Estimates, from a fitted model

Columns: ML-estimated thermal conductivity [W m⁻¹ K⁻¹]; ML-estimated atomic volume Ω [Å³/atom]; ML-estimated Young's modulus [GPa]
Sc₆Si₂Sn₃As₇ is 16.1, 20.5, 114
Re3P7 is 17.6, 14.59, 344
CaAg₂SnSe₄ is 0.462, 25.7, 33.1
CuCo₀.₇Sn₁.₃S₄ is 1.27, 19.16, 83
Cs₂Hg₃Sn₂O₈ (P1̄, #2) is 1.24, 19.38, 46.2
Yb₀.₉₅Ca₀.₀₅Zn₂Bi₂ is 1.66, 27.2, 49.5
LiCo₂P₂ is 26.9, 12.45, 168
chromium diarsenide (CrAs₂) is 6.4, 16.08, 195